Machine-learning estimates, not calculations

With surrogate HSE06, we obtain for the Mg_Mo-Si_Mo complex in bulk 2H-MoS2 a binding energy at E_F = the conduction band's bottom of -1.14 eV. With ML-HSE06, we obtain for Al on Ga's site next to Sr on Ga's site in zinc-blende GaAs a binding energy (positive if they attract) (between neutral defects) of 0.12 eV.